# Values estimated by a neural network for real and hypothetical materials

With ML-DFT-r2SCAN, we obtain for Ce3Rh2Si2 [Pbcm] a colour CIELAB (L*) of 77.2.
Calculations on Th3Si2 [P4/mbm, tetragonal] with ML-DFT-r2SCAN yield a colour CIELAB (L*) of 82.8.
Calculations on MgPd2Ir [Cmmm] with ML-DFT-r2SCAN yield a colour CIELAB (L*) of 85.0.
Calculations on SrNi6Sb4 [P-6m2, hexagonal] with ML-DFT-r2SCAN yield a colour CIELAB (L*) of 72.4.
Calculations on MoGe3P5 [Pm-3m, cubic] with ML-r2SCAN+rVV10 yield a colour CIELAB (L*) of 76.9.
Calculations on Ti2Ge6Sb [C2/m, monoclinic] with ML-DFT-r2SCAN yield a colour CIELAB (L*) of 81.3.
Calculations on YCu5Ga2 [Immm, orthorhombic] with ML-DFT-r2SCAN yield a colour CIELAB (L*) of 85.9.
Calculations on Cs7Mg6Ag7Rh3 [Cmm2, orthorhombic] with ML-DFT-r2SCAN yield a colour CIELAB (L*) of 76.1.